Surrogate-model predictions

Calculations on perovskite CaSnO3(100) on a Si(100) substrate with ML-r²SCAN+rVV10 yield a work of separation per unit area of 2.33 J m⁻².
With ML-r²SCAN+rVV10, we obtain for Be(0001) on a Mo5Si3(110) substrate a work of separation per unit area of 4.04 J m⁻².
Calculations on hexagonal Co(10-11) on a Ta5N6(0001) substrate with ML-r²SCAN+rVV10 yield a work of separation per unit area of 2.96 J m⁻².
With ML-r²SCAN+rVV10, we obtain for Ca3PN(100) on a Ge(100) substrate a work of separation per unit area of 1.87 J m⁻².